Q: What does ML-r²SCAN give for Al1 Rh4 Zn5 [C2/m]?
A: The plasma frequency is 4.66 eV.

Q: What does ML-r²SCAN give for LiNb6Rh2 [C2/m]?
A: The plasma frequency is 3.79 eV.

Task: estimate the ML-r²SCAN result for Al3 La5 Y1 [P6$_3$/mcm].
Answer: plasma frequency 2.43 eV

Task: estimate the ML-r²SCAN result for Ni2 Rh1 Sc4 Zn1 [P1].
Answer: plasma frequency 3.54 eV

Task: estimate the ML-r²SCAN result for FeNi2Pd9 [P4/mmm].
Answer: plasma frequency 5.47 eV

Q: What does ML-r²SCAN give for Co3 Lu1 Sn1 [Cmcm]?
A: The plasma frequency is 3.08 eV.

Q: What does ML-r²SCAN give for Cu3PdIr [P-1]?
A: The plasma frequency is 3.92 eV.

Task: estimate the ML-r²SCAN result for Al17 Mg5 Pd15 Pt3 [P6$_3$/mmc].
Answer: plasma frequency 4.02 eV

Task: estimate the ML-r²SCAN result for YHf2Si2IrPdRh3 [I-4m2].
Answer: plasma frequency 3.38 eV

Q: What does ML-r²SCAN give for Ca1 Nb6 Rh1 [Pm$\bar{3}$]?
A: The plasma frequency is 3.46 eV.

Q: What does ML-r²SCAN give for Mn2Pd5Sn [Cmmm]?
A: The plasma frequency is 3.31 eV.

Q: What does ML-r²SCAN give for PdAg2 [P-3m1]?
A: The plasma frequency is 7.19 eV.